ML estimates for materials that may not exist (not calculations).

Compound; Symmetry; Functional; Result
AcAgSe₂; P2₁/c, no. 14; ML-r2SCAN+D4; modulus of rigidity 23.9 GPa
HgZn₂Te₃(010); Cc, no. 9; ML-DFT-r2SCAN; surface energy γ 0.25 J m⁻²